Estimated by a model fitted to DFT

ML-estimated r²SCAN+rVV10 run on tetragonal MoB(001) on a trigonal TiSe2(0001) substrate finished: work of separation = 1.18 J/m²